Predictions of a model fitted to DFT for real and hypothetical materials.

| Formula | Functional | Remark | Density [g/cm³] |
|---|---|---|---|
| amorphous Zr42Ag32Sn26 oxide | ML-r²SCAN+rVV10 | a learned potential made the glass | 6.39 |